These calculated values have been blurred a little, so none is exact

[approximate HSE06] ferroelectric orthorhombic HfO2, nearest-neighbour pair of the Si-on-Hf substitution and Y at a site normally held by Hf: transition level for -1/-3 relative to the VBM = 5.09 eV
[approximate r2SCAN] GaN (space group P63mc), K(i) in the +1 charge state, wurtzite: diffusion barrier (within the (0 0 1) plane) = 0.38 eV
[approximate HSE06] HfZrO4 (space group Pc), complex of one Ta atom in place of a host Hf atom and substitutional Sr on the Hf site at nearest-neighbour separation, an ordered alloy: energy released by the reaction Sr_Hf(-2) + Ta_Hf(-1) → Sr_Hf–Ta_Hf(-3) = -0.11 eV
[approximate HSE06] α-Al2O3, substitutional carbon on the oxygen sublattice next to a Zr_Al substitution (remark: C_O–Zr_Al(-2) is lower with its parts further apart; C_O–Zr_Al(-2) has rearranged away from the named sites; the host may rearrange around C_O–Zr_Al(-2); C_O–Zr_Al(-3) has rearranged away from the named sites; the host may rearrange around C_O–Zr_Al(-3)): ε(-2/-3) measured down from the conduction band edge = -0.39 eV
[approximate HSE06] wurtzite AlN, Li substituting for Al next to substitutional Si on the Al sublattice: Fermi-level-dependent binding energy at the conduction band's bottom = 1.04 eV